Approximate values: calculated results with some random noise added.

Modelling B substituting for Al, Ga or In at the In₀.₅Al₀.₅P/In₀.₅Ga₀.₅P(001) interface (at a coverage of 0.78 × 10¹⁴ atoms cm⁻²) with approximate r2SCAN, one finds that the E(solute at interface) − E(solute in bulk In₀.₅Ga₀.₅P) is about 0.00 eV.
In approximate r2SCAN, the E(solute at interface) − E(solute in bulk AlAs) associated with Cl_i at the AlAs/GaAs(001) heterointerface (at a coverage of 1.56 × 10¹⁴ atoms cm⁻²) is 0.01 eV.
For Zn in place of Ga or In at the interface of In0.25Ga0.75As on GaAs(001) (0.78×10¹⁴ per cm²), the E(solute at interface) − E(solute in bulk In₀.₂₅Ga₀.₇₅As) at the approximate r2SCAN level of theory is 0.02 eV.
Question: For O replacing As at the interface between In₀.₅Al₀.₅As and the In₀.₅Ga₀.₅As(001) substrate (at a coverage of 1.44 × 10¹⁴ atoms cm⁻²), what is the E(solute at interface) − E(solute in bulk In₀.₅Ga₀.₅As) in approximate HSE06? Answer: about -0.99 eV.
The value we adopt for the approximate HSE06 E(solute at interface) − E(solute in bulk In₀.₅Ga₀.₅As) of N replacing As at the interface between In₀.₅Al₀.₅As and the In₀.₅Ga₀.₅As(001) substrate (at a coverage of 1.44 × 10¹⁴ atoms cm⁻²) is -0.7 eV.
Question: For Bi in place of As at the interface of AlAs on GaAs(001) (0.78×10¹⁴ per cm²), what is the E(solute at interface) − E(solute in bulk AlAs) in approximate r2SCAN? Answer: about -0.3 eV.
